Within ML-DFT-r2SCAN, the Al3POS (0001) surface [P3m1, #156] is found to have a surface energy γ of 0.03 J m-2. Sr4Pt4Si [P4_2/n, #86] was studied in ML-DFT-r2SCAN, where its predicted E_gap equals 0.00 eV. Within ML-DFT-r2SCAN, amorphous Mo64Cu21Hf15 (remark: a learned potential made the glass) is found to have a density of 10.66 g/cm3. amorphous Si66Zr34 oxynitride with 55% N was studied in ML-r2SCAN with HSE06's shift (remark: a learned potential made the glass; this method failed a lab check), where its predicted Eg (Tauc) equals 3.62 eV. Within ML-r2SCAN+rVV10, a-Al-Ti-Hf-O (cation ratio Al:Ti:Hf = 56:29:15) (remark: a learned potential made the glass) is found to have a density of 4.61 g/cm3. Within ML-r2SCAN+U, CrRuO3 [R-3, #148] is found to have a hole effective mass of 3.4 m₀. Within ML-r2SCAN+rVV10, Li2Sc4SiAg2GeTe8 [Pna21] is found to have a K0 of 48.3 GPa. Re(0001)/KCl(001) (rock salt type) was studied in ML-r2SCAN+rVV10 (remark: this method failed a lab check), where its ideal work of separation (W_sep) equals 0.43 J m-2. amorphous gallium-arsenic-selenium-sulfur (16 at.% Ga, 35 at.% As, 36 at.% Se and 13 at.% S) was studied in ML-r2SCAN+D3 (remark: a learned potential made the glass), where its predicted Eg excluding tail states equals 1.60 eV. Within ML-r2SCAN+rVV10, a-Si35.6Ca5.3O24.2N34.9 (remark: a learned potential made the glass) is found to have a density of 2.83 g/cm3. 1L α-In2Se3 (octahedral In down) supported on ZrN(100) was studied in ML-r2SCAN+rVV10 with HSE06 band edges (remark: this method failed a lab check), where its barrier height ΦBn equals -0.46 eV. Te14H15BrO [P2_1, #4] was studied in ML-r2SCAN+rVV10, where its hole effective mass equals 1.89 m₀. Within ML-r2SCAN+rVV10 with HSE06 band edges, Sb(0001)/TiO2(110) (rutile structure) is found to have a barrier height ΦBn of 0.61 eV. Within ML-DFT-r2SCAN, the As_Ba + Ba_As antisite pair in Ba8AsN4 [C2/m, #12] (charge: 0) is found to have an E_f (close antisite pair) of 4.03 eV. Within ML-DFT-r2SCAN, Zr4AuC2P [P-6m2, #187] is found to have a plasma energy of 3.03 eV. Within ML-DFT-r2SCAN, the Ti6TaSn (001) surface [Amm2, #38] is found to have a work function of 4.06 eV. Within ML-DFT-r2SCAN, the Ba3(O2)4 (100) surface [C2/m, #12] is found to have a valence band maximum below the vacuum level of 4.28 eV. Cu3Ni3Te5S4 [R3m, #160] was studied in ML-DFT-r2SCAN, where its predicted E_gap equals 0.00 eV. An Al-on-Ti substitution in Y2TiO5 [Pnma, #62] was studied in ML-r2SCAN with HSE06 band edges (remark: further charges may be stable), where its trap level Et − Ev (0/-) equals 1.23 eV. Within ML-DFT-r2SCAN, a neutral missing Mn atom in Ir5Mn3 [Cmmm, #65] (Mn-rich growth conditions) is found to have an E_f of 2.81 eV. Within ML-DFT-r2SCAN, a neutral missing Ce atom in Ba2Ce6Zn9In2Ge20 [P1, #1] (Ce-rich growth conditions) is found to have an E_f of 3.62 eV. Within ML-DFT-r2SCAN, InAs(001) covered by Er5Si3 is found to have an areal energy density of the interface of -0.93 J m-2. Within ML-r2SCAN+rVV10, N7H8O3W [P212121] is found to have a conduction-band effective mass of 9.9 m₀. Co3Nb(PRh4)4 [C2/m, #12] was studied in ML-DFT-HSE06, where its predicted E_gap equals 0.00 eV.